Machine-learning estimates, not calculations

cubic indium phosphide in F-43m, cubic, nitrogen–barium complex (N_i–Ba_In) by estimated HSE (remark: shallow levels aren't counted) → transition level ε(-/2-) measured from the VBM 1.35 eV